- Y5Sc4GaGe3 (Cm): ML-DFT-r2SCAN predicted band gap 0.00 eV
- stack of two NbFeSe4 monolayers: ML-r2SCAN+rVV10 (remark: this method failed a lab check) work of separation 0.356 J/m²